CaYCo4Ge4 (P4/mmm) by ML-r2SCAN -> electrical resistivity at 300 K 19.2 μΩ cm
Fe2 Os1 Th1 (Fm-3m, cubic) by ML-r2SCAN -> electrical resistivity at 300 K 47 μΩ cm
orthorhombic dinickel silicide by ML-r2SCAN -> electrical resistivity at 300 K 17.3 μΩ cm
Hf1 Nd1 Os1 Ru1 Si2 (P4/mmm, tetragonal) by ML-r2SCAN -> electrical resistivity at 300 K 30.8 μΩ cm